ML estimates for known or invented materials (not calculations):

Crystal & Symmetry & Case & Theory & Ionization energy [eV] \\
\hline
monoclinic Ta$_{3}$K$_{2}$O$_{5}$Cl$_{7}$ & C2/c & (100) facet, from the bulk band edges & ML-DFT-r2SCAN & 7.32 \\
trigonal calcium chloride & P-3m1 & (0001) facet, from the bulk band edges & ML-r2SCAN+rVV10 & 8.44 \\